At the ML-r2SCAN level, Zr3Ca2O8 (space group Cm) shows an optical dielectric constant of 3.82.